Estimates for ideal, clean interfaces

Task: estimate the ML-estimated r²SCAN+rVV10 result for Pm-3m tetrairon nitride (100) on Pm-3m Cu3Au(111).
Answer: interfacial work of separation 3.4 J/m^2

Task: estimate the ML-estimated r²SCAN+rVV10 result for P213 PdGa(110) on I-42d CuBS2(101) (remark: this method failed a lab check: work of separation).
Answer: interfacial work of separation 1.51 J/m^2

Task: estimate the ML-estimated r²SCAN+rVV10 result for lanthanum scandate (001) covered by aluminum(001) (remark: this method failed a lab check: a work of adhesion's change between two substrates).
Answer: interfacial work of separation 1.53 J/m^2

Task: estimate the ML-estimated r²SCAN+rVV10 result for Fm-3m Pt(111) on C2/m TaSb2(001).
Answer: interfacial work of separation 4.46 J/m^2

Q: What does ML-estimated r²SCAN+rVV10 give for Pm-3m HfRu(111) on Fm-3m Fe3Si(111)?
A: The interfacial work of separation is 4.42 J/m^2.

Q: What does ML-estimated r²SCAN+rVV10 give for P-3m1 TiTe2(0001) on P42/mnm ZnF2(100) (remark: this method failed a lab check: work of separation)?
A: The interfacial work of separation is 0.3 J/m^2.

Task: estimate the ML-estimated r²SCAN+rVV10 result for Sb(0001) on YVO4(110) (zircon structure) (remark: this method failed a lab check: a work of adhesion's change between two substrates).
Answer: interfacial work of separation 0.28 J/m^2

Task: estimate the ML-estimated r²SCAN+rVV10 result for Fd-3m YIr2(100) on Fm-3m yttrium dodecaboride (100).
Answer: interfacial work of separation 4.4 J/m^2

Q: What does ML-estimated r²SCAN+rVV10 give for Fm-3m niobium carbide (100) on P6222 niobium digermanide (0001)?
A: The interfacial work of separation is 2 J/m^2.

Task: estimate the ML-estimated r²SCAN+rVV10 result for Pnnm Ti2Se(010) on Pnma zirconium monogermanide (001).
Answer: interfacial work of separation 2.26 J/m^2

Q: What does ML-estimated r²SCAN+rVV10 give for Pm-3m praseodymium hexaboride (111) on P-31c Ti3O(0001)?
A: The interfacial work of separation is 3.69 J/m^2.

Q: What does ML-estimated r²SCAN+rVV10 give for Pnma ZrGe(110) on I4/mmm HfH2(101)?
A: The interfacial work of separation is 1.86 J/m^2.